Neural-network predictions for known or invented materials (not simulated directly).

Crystal, Symmetry, System, Functional, Formation enthalpy [eV]
W3Re4Ir, No. 187, "neutral missing rhenium atom (v_Re), Re-rich regime", ML-r2SCAN meta-GGA, 2.98
Ta10Ge7, No. 162, "neutral missing germanium atom (v_Ge), Ge-rich regime", ML-r2SCAN meta-GGA, 1.86
ZnScMoS4, No. 74, "neutral missing sulfur atom (v_S), S-rich regime", ML-r²SCAN+rVV10, 3.68
CoTiTe2, Cmce, "neutral Co vacancy, Co-rich", ML-r2SCAN meta-GGA, 0.38